Estimates for ideal, clean interfaces

When Fm-3m Co(100) on Im-3m Li(100) is calculated with surrogate r²SCAN+rVV10, the work per unit area to separate the interface into two free surfaces is 2.32 J m-2.
We ran surrogate r²SCAN+rVV10 on trigonal magnesium chloride (0001) covered by trigonal InSiTe₃(0001) and found that its work per unit area to separate the interface into two free surfaces is 0.17 J m-2.
When δ-ZnCl₂(100) covered by orthorhombic Ba₃P₄(010) is calculated with surrogate r²SCAN+rVV10, the work per unit area to separate the interface into two free surfaces is 1.22 J m-2.
When tetragonal TiGa₃(001) covered by fcc cobalt(110) is calculated with surrogate r²SCAN+rVV10, the work per unit area to separate the interface into two free surfaces is 4.22 J m-2.
When orthorhombic Zr₂Se(010) covered by titanium disilicide (010) [Cmcm] is calculated with surrogate r²SCAN+rVV10, the work per unit area to separate the interface into two free surfaces is 3.18 J m-2.
We ran surrogate r²SCAN+rVV10 on cubic yttrium monoselenide (100) covered by CsCl-type YbIn(100) and found that its work per unit area to separate the interface into two free surfaces is 1.27 J m-2.
We ran surrogate r²SCAN+rVV10 on rock-salt lithium fluoride (100) covered by cubic thorium mononitride (100) (remark: this method failed a lab check: work of separation) and found that its work per unit area to separate the interface into two free surfaces is 0.73 J m-2.
When bcc tungsten(111) covered by hexagonal magnesium diboride (101̄1) is calculated with surrogate r²SCAN+rVV10, the work per unit area to separate the interface into two free surfaces is 3.54 J m-2.
When hexagonal lead iodide (0001) [4H polytype] covered by cubic LaRu₂(111) is calculated with surrogate r²SCAN+rVV10 (remark: this method failed a lab check: work of separation), the work per unit area to separate the interface into two free surfaces is 1.06 J m-2.
When Fdd2 Sr3As4(010) on Fm-3m Li2S(110) is calculated with surrogate r²SCAN+rVV10, the work per unit area to separate the interface into two free surfaces is 0.71 J m-2.
We ran surrogate r²SCAN+rVV10 on perovskite gadolinium orthogallate (110) covered by cubic LaPt₂(111) (remark: this method failed a lab check: work of separation) and found that its work per unit area to separate the interface into two free surfaces is 2.49 J m-2.
We ran surrogate r²SCAN+rVV10 on cubic beryllium selenide (111)A covered by 1T-PtTe₂(0001) (remark: this method failed a lab check: work of separation) and found that its work per unit area to separate the interface into two free surfaces is 0.36 J m-2.